Values estimated by a neural network for materials that may not exist (not simulated directly)

Calculations on a film of Ta5B6 on 4H-SiC (000-1) with ML-DFT (r2SCAN) yield an interfacial energy of 2.44 J m-2.
Calculations on a film of CaAu5 on diamond (110) with ML-DFT (r2SCAN) yield an interfacial energy of 4.36 J m-2.